# Predictions of a model fitted to DFT for possibly hypothetical materials (not calculations)

I4/mmm Ca4Bi2O(001) on P63mc ZnS(10-10) [4H polytype] by ML-r2SCAN+rVV10 with HSE06 band edges → VBO (film relative to the substrate) 2.35 eV
HgI₂(001) on top of HgCdTe₂(001) [zincblende (100)] by ML-r2SCAN+rVV10 with HSE06 band edges → VBO (film relative to the substrate) -1.26 eV